## Fm-3m Mg2Si(111)/Cm ScAl3N4(010) [wurtzite (11-20)] interface
ML-r²SCAN+rVV10 with HSE06 band edges results
valence offset (film less substrate): 2.7 eV

## I4/mmm Ba2ZrO4(110)/Pnma Sr2Sn(100) interface
ML-r²SCAN+rVV10 with HSE06 band edges results
valence offset (film less substrate): -4.1 eV

## Pmn21 Cu2ZnSiS4(010)/Pm-3m SrTiO3(110) interface, coincidence cell 2
ML-r²SCAN+rVV10 with HSE06 band edges results
valence offset (film less substrate): 1.9 eV

## I4122 CdAs2(100) on Fd-3m Si(111)
ML-r²SCAN+rVV10 with HSE06 band edges results
valence offset (film less substrate): -0.3 eV

## Pbam PbZrO3(001)/F-43m AlAs(110) interface, coincidence cell 2
ML-r²SCAN+rVV10 with HSE06 band edges results
valence offset (film less substrate): -2.2 eV

## Fm-3m Na2O(110)/Fm-3m HgF2(110) interface
ML-r²SCAN+rVV10 with HSE06 band edges results
valence offset (film less substrate): 1.5 eV

## R-3 Ba2BiSbO6(10-14)/C2/c BiVO4(110) interface
ML-r²SCAN+rVV10 with HSE06 band edges results
valence offset (film less substrate): 1.2 eV

## F-43m NbFeSb(110)/I-42d AgGaTe2(103) interface
ML-r²SCAN+rVV10 with HSE06 band edges results
valence offset (film less substrate): 0.0 eV

## Cc Cu2SiS3(010) on I4/mmm Th2N2Te(103)
ML-r²SCAN+rVV10 with HSE06 band edges results
valence offset (film less substrate): -0.2 eV

## Pa-3 MgSe2(100)/I41/amd BaCu2O2(112) interface
ML-r²SCAN+rVV10 with HSE06 band edges results
valence offset (film less substrate): 0.1 eV

## P42/mnm MgF2(100)/Pna21 ZnSiN2(100) interface, coincidence cell 2
ML-r²SCAN+rVV10 with HSE06 band edges results
valence offset (film less substrate): -4.1 eV

## Cmcm InVO4(001)/Fm-3m PbSe(110) interface
ML-r²SCAN+rVV10 with HSE06 band edges results
valence offset (film less substrate): -3.0 eV

## Pnma NaMgF3(010)/F-43m ZnTe(111)B interface
ML-r²SCAN+rVV10 with HSE06 band edges results
valence offset (film less substrate): -5.0 eV

## Pnma TlF3(101)/F-43m TmNiSb(110) interface, coincidence cell 2
ML-r²SCAN+rVV10 with HSE06 band edges results
remark: 4f levels left out
valence offset (film less substrate): -4.0 eV

## Pmc21 ScAlN2(010) [wurtzite (10-10)]/Pm-3m BaSnO3(110) interface
ML-r²SCAN+rVV10 with HSE06 band edges results
valence offset (film less substrate): 2.1 eV

## C2/m Al2O3(100)/Fm-3m Cs2SnCl6(111) interface
ML-r²SCAN+rVV10 with HSE06 band edges results
valence offset (film less substrate): 0.4 eV

## Fm-3m LiCl(100) on P3121 GeO2(10-10)
ML-r²SCAN+rVV10 with HSE06 band edges results
valence offset (film less substrate): 1.0 eV

## Pnnm OsSb2(110)/Pnma Sn2S3(101) interface
ML-r²SCAN+rVV10 with HSE06 band edges results
valence offset (film less substrate): -0.1 eV

## I41/amd TiO2(101) on Pca21 Bi2MoO6(100)
ML-r²SCAN+rVV10 with HSE06 band edges results
valence offset (film less substrate): -0.3 eV

## F-43m GaSb(111)A on Pmmn CrSBr(001)
ML-r²SCAN+rVV10 with HSE06 band edges results
valence offset (film less substrate): 1.6 eV

## Cmc21 ZrGeTe4(010) on Pnma Sb2S3(100)
ML-r²SCAN+rVV10 with HSE06 band edges results
valence offset (film less substrate): 1.0 eV

## Pnma SrCaSn(100)/I4/mmm Sr4P2O(001) interface
ML-r²SCAN+rVV10 with HSE06 band edges results
valence offset (film less substrate): 1.3 eV

## P63/mmc Al5C3N(0001)/P61 In2Se3(10-10) interface
ML-r²SCAN+rVV10 with HSE06 band edges results
valence offset (film less substrate): 0.5 eV

## Pnma NaMgF3(001)/Aea2 Si2CN4(100) interface
ML-r²SCAN+rVV10 with HSE06 band edges results
valence offset (film less substrate): -3.6 eV